Estimates, from a fitted model

ML-estimated shear wave velocity [km/s]
NaK₂I₃, 1.42
Ge₄Na₁₀S₂₁Tm₂Zn₅, 2.31
MgGe₀.₂₅Si₀.₇₅N₂, 5.5
Ge₀.₈₆Sn₀.₁₄O₂, 4.12
Ca₂ZnSb₁.₉As₀.₁, 2.37
NaK2Br3, 1.75
SiC₁.₀₁₇Sn₀.₀₀₁₅B₀.₀₁₃₅, 7.6
Ca(HSe)₂, 1.83
Ni₄Sb₁₀.₀₉Sn₁.₉₁, 2.32
HfRhSb, 2.46
Eu₂MnSb₂, 1.94
CsErGeS₄, 1.86
Cu₃SnI₄Br₆, 1.31
Li₂In₃GaTe₇, 1.59
Sr0.57La0.43FeAs2, 2.56
ScMoPb, 2.35